Calculated results with some random noise added

approximate HSE06 run on wurtzite GaN, Li at the Ga position complexed with Mg at the Ga position (remark: the host may rearrange around Li_Ga–Mg_Ga(0)) finished: binding energy (positive if they attract) (between neutral defects) = 1.3 eV
approximate HSE06 run on HfO2 [Pca21], Ti on Hf's site next to Y on Hf's site (remark: the host may rearrange around Ti_Hf–Y_Hf(+1)) finished: binding energy (positive if they attract) (Ti_Hf(+1) + Y_Hf(0) → Ti_Hf–Y_Hf(+1)) = 0.49 eV
approximate r2SCAN run on ZrO2 [P21/c], interstitial Ge diffusion, monoclinic, q=+4 finished: migration barrier (within the (1 0 0) plane) = 2.54 eV
approximate r2SCAN run on BAs [F-43m], Mg migration by the interstitial mechanism, zinc-blende, charge +2 finished: migration barrier (in all three dimensions) = 1.77 eV
approximate HSE06 run on InGaZnO4 [P2/m], interstitial Ca diffusion, ordered crystalline, q=+2 finished: migration barrier (along [0 1 0]) = 1.21 eV
approximate HSE06 run on HfZrO4 [Pc], La at the Hf position complexed with Sr at the Hf position, an ordered alloy finished: binding energy (positive if they attract) (between neutral defects) = 0.63 eV
approximate HSE06 run on C [Fd-3m], substitutional B dopant complexed with a substitutional N dopant finished: binding energy (positive if they attract) (B_C(-1) + N_C(+1) → B_C–N_C(0)) = 1.94 eV
approximate r2SCAN run on GeO2 [P42/mnm], Ag migration by the interstitial mechanism, rutile, charge +2, unpaired electrons: 1 finished: migration barrier (along [0 0 1]) = 0.53 eV
approximate HSE06 run on 4H-SiC [P63mc], Mg at the Si position complexed with P at the C position finished: binding energy (positive if they attract) (Mg_Si(-1) + P_C(+1) → Mg_Si–P_C(0)) = 0.46 eV
approximate HSE06 run on α-Al2O3, Mg at the Al position complexed with Si at the Al position (remark: some electrons of Mg_Al–Si_Al(-4) may be the host's own; some electrons of Si_Al(-3) may be the host's own) finished: binding energy (positive if they attract) (Mg_Al(-1) + Si_Al(-3) → Mg_Al–Si_Al(-4)) = -0.63 eV
approximate HSE06 run on beta-Ga2O3 [C2/m], In at the Ga position complexed with S at the O position finished: binding energy (positive if they attract) (In_Ga(0) + S_O(0) → In_Ga–S_O(0)) = 0.33 eV
approximate HSE06 run on beta-Si3N4, Ti at the Si position complexed with a Si monovacancy (remark: the host may rearrange around Ti_Si–v_Si(-2); Ti_Si–v_Si(-4) may not be converged; Ti_Si–v_Si can rearrange into a lower defect) finished: transition level above valence band (-2/-4) = 3.24 eV
approximate HSE06 run on bixbyite In2O3, Zn at the In position complexed with an In monovacancy (remark: the host may rearrange around Zn_In–v_In(0)) finished: binding energy (positive if they attract) (Fermi level at mid-gap) = 0.55 eV
approximate HSE06 run on hexagonal La2O3, lanthanum–oxygen divacancy finished: transition level above valence band (-1/-2) = 3.64 eV
approximate r2SCAN run on Mo [Im-3m], W migration by the vacancy mechanism, bcc, on Mo's site, paired with a vacancy of Mo finished: migration barrier (in all three dimensions) = 1.45 eV
approximate r2SCAN run on Si [Fd-3m], interstitial Ca diffusion, diamond-cubic, q=+2 finished: migration barrier (in all three dimensions) = 1.36 eV
approximate HSE06 run on zinc blende InP, C at the P position complexed with a P antisite on the In site finished: binding energy (positive if they attract) (C_P(-1) + P_In(+2) → C_P–P_In(+1)) = 1.05 eV
approximate HSE06 run on HfSiO4 [I41/amd], B at the Si position complexed with F at the O position finished: transition level above valence band (0/-2) = 7.03 eV
approximate r2SCAN run on BN [F-43m], H migration by the interstitial mechanism, zinc-blende, charge -1 finished: migration barrier (in all three dimensions) = 1.1 eV
approximate r2SCAN run on Sc2O3 [Ia-3], V_O-mediated Cl_O diffusion, bixbyite, q=+1 (remark: At the lowest form or the saddle a carrier is only weakly bound, and spreads over much of the supercell) finished: migration barrier (in all three dimensions) = 2.74 eV
approximate r2SCAN run on CaF2 [Fm-3m], V_Ca-mediated Li_Ca diffusion, fluorite-type, q=-3 (remark: The guest and the vacancy have formal charges of one sign, so they may repel, and be kept together only by the definition) finished: migration barrier (in all three dimensions) = 1.3 eV
approximate HSE06 run on wurtzite ZnO [P63mc], Cl at the O position complexed with Ga at the Zn position finished: binding energy (positive if they attract) (Cl_O(+1) + Ga_Zn(+1) → Cl_O–Ga_Zn(+2)) = -1.17 eV
approximate HSE06 run on GaAs [F-43m], interstitial N diffusion, zinc-blende, q=0, unpaired electrons: 1 finished: migration barrier (in all three dimensions) = 1.46 eV